Predictions of a model fitted to DFT for known or invented materials (not simulated directly):

Calculations on the (101) face of cesium tetraperoxotantalate(V) (Cs3Ta(O2)4) (space group I-42m, no. 121) with ML-r²SCAN yield a valence band maximum below the vacuum level of 3.71 eV. With ML-r2SCAN with HSE06 band edges, we obtain for Sn on S's site in NaLaAl4S8 (space group Fddd) (remark: further charges may be stable) an E(0/-1) - E_VBM of 2.61 eV. Calculations on amorphous Si17.9Al14.1Ta3.2O64.9 with ML-r²SCAN (remark: a learned potential made the glass) yield a predicted bandgap with tail states of 4.10 eV. Calculations on amorphous aluminum-selenium-sulfur (51 at.% Al, 33 at.% Se and 16 at.% S) with ML-r2SCAN+rVV10 (remark: a learned potential made the glass) yield an elastic modulus (E) of 50.2 GPa. With ML-r²SCAN, we obtain for CaCdTe2 (space group Pna2_1, no. 33) a hole effective mass mp* of 1.75 m₀. Calculations on monolayer MoSSe (Se side down) on Sn(100) with ML-r2SCAN+rVV10 with HSE06 band edges (remark: this method failed a lab check) yield an electron injection barrier of 0.84 eV. With ML-r2SCAN+U, we obtain for Ba3Sb2WO9 (space group R-3m, no. 166) a me* of 1.54 m₀. Calculations on amorphous Al22.8Sc11.2Lu6O60 with ML-r²SCAN (remark: a learned potential made the glass) yield a dielectric constant κ (static) of 12.3. With ML-r2SCAN with hybrid band edges, we obtain for an amorphous Zn0.8Zr0.2O1.2/GaN stack (remark: a learned potential made the glass; this method failed a lab check) a conduction band discontinuity ΔEc (positive if higher in the insulator) of -0.05 eV. With ML-r²SCAN, we obtain for BaInPb (space group P63/mmc) a shear modulus of 20.3 GPa. With ML-RPBE, we obtain for the LuSc3Cu2S8(110) surface (space group C2/m, no. 12) an adsorption energy of CO calculated with the RPBE functional of -0.59 eV. With ML-r2SCAN+rVV10, we obtain for a Cu2MgSiS4(010) [Pmn2_1]/Si(100) [Fd-3m] junction, fit 3 (remark: this method failed a lab check) a work of separation (WoS) of 0.91 J/m². With ML-r2SCAN+rVV10, we obtain for C19H15OP (space group P-1) a predicted E_gap of 3.17 eV. Calculations on Y3N2F3 (space group R-3m, no. 166) with ML-r²SCAN yield a formation energy per atom of -3.11 eV/atom. With ML-r2SCAN+rVV10 with HSE06 band edges, we obtain for a P-on-S antisite defect in CdInPS (space group R3m, no. 160) (remark: further charges may be stable) an E(0/-1) - E_VBM of 0.13 eV. With ML-r2SCAN+rVV10 with HSE06 band edges, we obtain for Ni(111) on YOF(0001) (rhombohedral oxyfluoride structure) an electron injection barrier of 3.14 eV.